# Estimates from a network trained on simulations for real and hypothetical materials

1. stack of two Ni(OH)2 monolayers: ML-r2SCAN+rVV10 (remark: this method failed a lab check) W_sep 0.643 J m⁻²
2. Hf18ZrTi18Si17N18 in R-3m: ML-DFT (r2SCAN) bulk modulus B 190 GPa
3. Li6Hf2O7 in P-1: ML-DFT (r2SCAN) isotopically pure average lattice thermal conductivity at 300 K (r2SCAN, BTE) 3.3 W/mK
4. stack of two SiAs2 monolayers: ML-r2SCAN+rVV10 (remark: this method failed a lab check) W_sep 0.291 J m⁻²
5. orthorhombic Ba2ZnSb2 (010) covered by orthorhombic GeSe (001): ML-r2SCAN+rVV10 (remark: this method failed a lab check) ideal work of separation 0.61 J m⁻²
6. Fm-3m YP(100) on F-43m ScPdSb(110): ML-r2SCAN+rVV10 (remark: this method failed a lab check) ideal work of separation 1.28 J m⁻²
7. ZnIrTeO6 in Pc: ML-DFT (r2SCAN) me* 3.8 m_e
8. amorphous Si25Hf5.8Al3O66.2: ML-r2SCAN with HSE06's shift (remark: a learned potential made the glass; this method failed a lab check) predicted optical gap E_opt from Tauc extrapolation 6.38 eV
9. In2HfO5 in Cmcm: ML-DFT (r2SCAN) εs 12.1
10. RaCu2O2 in I41/amd, copper vacancy hopping, ion charge: 1, path: the easiest: ML-r2SCAN on a learned potential's paths E_mig 0.86 eV
11. Sn2Se in Fm-3m: ML-DFT (r2SCAN) formation energy from the elements -0.15 eV per atom
12. Bi2Si2O7 in C2/m, (021) surface: ML-DFT (r2SCAN) ionisation energy 6.16 eV
13. Sr2BiInSe5 in Cmc21, N on Se's site, in the growth that favours it most: ML-r2SCAN+rVV10 with HSE06 band edges (remark: further charges may be stable) defect formation energy with EF halfway between the VBM and CBM 3.01 eV
14. Na4Li4ThZr3Cl24 in P-31c: ML-r2SCAN+rVV10 formation energy from the elements -2.19 eV per atom
15. MgNiGa4Al4F30 in P-1: ML-DD-RSH-CAM with spin-orbit coupling predicted bandgap energy 7.03 eV
16. Zn2GaPN4 in I-4, Ac_Zn: ML-r2SCAN with HSE06 band edges (remark: further charges may be stable) E(+1/0) - E_VBM 3.89 eV
17. GaSbO4 in I41md: ML-DFT (r2SCAN) optical dielectric constant 4.11
18. BaAsO3(0001) in R-3, from the bulk band edges: ML-DFT (r2SCAN) ionisation energy 4.13 eV
19. Na4TlGa3F16 in P21: ML-hybrid DFT (HSE06) predicted bandgap energy 5.65 eV
20. ZrAl4Si4 in P-3m1: ML-r2SCAN, quasi-harmonic to first order r2SCAN-calculated average linear thermal expansivity at T = 300 K 8.1 ×10⁻⁶ K⁻¹
21. SiBr2Cl2 in P21/c: ML-r2SCAN and r2SCAN+rVV10 εs 3.90
22. ZrIr2 on AlGaN2(0001): ML-r2SCAN with HSE06 band edges (remark: this method failed a lab check) electron Schottky barrier 1.60 eV
23. HfOsSi in P-62m: ML-DFT (r2SCAN) formation energy from the elements -0.88 eV per atom
24. SrCaTa4AlN9 in P-31m: ML-DFT (r2SCAN) isotopically pure average lattice thermal conductivity at 300 K (r2SCAN, BTE) 6.5 W/mK